Estimated by a model fitted to DFT

When tetragonal CuAl2 (110)/orthorhombic SrZrO3 (010) is calculated with ML-estimated r²SCAN+rVV10 (remark: this method failed a lab check: work of separation), the ideal work of separation is 1.6 J/m2.
We ran ML-estimated r²SCAN+rVV10 on antiperovskite Ti3AlN (100)/tetragonal SmSF (001) (remark: this method failed a lab check: work of separation) and found that its ideal work of separation is 1.8 J/m2.
We ran ML-estimated r²SCAN+rVV10 on orthorhombic VB (001)/orthorhombic YSi (010) and found that its ideal work of separation is 2.5 J/m2.
We ran ML-estimated r²SCAN+rVV10 on M-LiTa3O8 (110)/antifluorite Li2O (111) and found that its ideal work of separation is 0.4 J/m2.
When hcp Tl (10-11)/orthorhombic NiSi (001) is calculated with ML-estimated r²SCAN+rVV10, the ideal work of separation is 1.4 J/m2.
When hexagonal LiPd (0001)/orthorhombic NiSi (001) is calculated with ML-estimated r²SCAN+rVV10, the ideal work of separation is 3.3 J/m2.
We ran ML-estimated r²SCAN+rVV10 on P-3m1 Ta2C(0001) on P63mc PbI2(0001) (remark: this method failed a lab check: work of separation) and found that its ideal work of separation is 0.7 J/m2.
When β-W (110)/cubic Rb2TeCl6 (110) is calculated with ML-estimated r²SCAN+rVV10 (remark: this method failed a lab check: work of separation), the ideal work of separation is 2.2 J/m2.
When a film of TiN (001) on ScPO4 (100) is calculated with ML-estimated r²SCAN+rVV10 (remark: this method failed a lab check: a work of adhesion's change between two substrates), the ideal work of separation is 0.8 J/m2.
When L10 MnPt (101)/α-B6O (0001) is calculated with ML-estimated r²SCAN+rVV10 (remark: this method failed a lab check: work of separation), the ideal work of separation is 3.3 J/m2.
We ran ML-estimated r²SCAN+rVV10 on Pm-3m VTc(110) on Cmcm ScGe(001) and found that its ideal work of separation is 3.3 J/m2.
When a film of Ni (111) on B-terminated Ta2B (001) is calculated with ML-estimated r²SCAN+rVV10 (remark: this method has passed no lab check, and failed one on pairs that react), the ideal work of separation is 4.8 J/m2.